Machine-learning estimates for real and hypothetical materials:

compound	space group	system	theory	remark	result
V3At4I2	Immm	(100) surface	ML-r2SCAN	-	ionization potential 5.18 eV
amorphous As27Ge14S40Se19	-	-	ML-r2SCAN+rVV10	a learned potential made the glass	ΔE_form -0.14 eV per atom
ZrPtGe	Pnma	(100) surface	an ML model of the study of adsorption in HSE06 (starting from r2SCAN's structures)	-	energy of oxygen adsorption with the Heyd–Scuseria–Ernzerhof (HSE06) functional -1.71 eV
BIn9	P-3m1	(10-13)-oriented surface	ML-r2SCAN	-	work function 3.94 eV
HgLi2S2	I4/mmm	-	ML-r2SCANh	-	E_f -0.97 eV per atom
Ge3O9Y2	P63/m	-	ML-r2SCAN	-	shear modulus μ 29.4 GPa
Na2PdSTe	P-1	-	ML-r2SCAN	without LO-TO splitting	maximum zone-center phonon frequency (no LO-TO splitting) 306 cm^-1
glassy B11Mn44W45	-	-	ML-r2SCAN	a learned potential made the glass	ΔE_form 0.27 eV per atom